Properties predicted by machine learning for materials that may not exist (not calculations):

Task: estimate the ML-r²SCAN result for La6Zr2Si3Sn4Rh2 (Imm2).
Answer: unscreened intraband plasma energy 1.88 eV

Q: What does ML-r²SCAN give for La6Mg9Ga9GeB12Au3 (P1)?
A: The unscreened intraband plasma energy is 2.55 eV.

Q: What does ML-r²SCAN give for Y3Ni4Ge4 (Immm)?
A: The unscreened intraband plasma energy is 3.41 eV.

Q: What does ML-r²SCAN give for In5Mg5Ba2 (Pmmm)?
A: The unscreened intraband plasma energy is 4.58 eV.

Task: estimate the ML-r²SCAN result for Rh3AlCa3 (C2/m).
Answer: unscreened intraband plasma energy 2.87 eV

Task: estimate the ML-r²SCAN result for Sn3Ta4MgBa2 (P-4m2).
Answer: unscreened intraband plasma energy 2.59 eV

Task: estimate the ML-r²SCAN result for Sc20O19 (I4/m).
Answer: unscreened intraband plasma energy 3.24 eV

Q: What does ML-r²SCAN give for Mg9In2Sn (P4/mmm)?
A: The unscreened intraband plasma energy is 7.21 eV.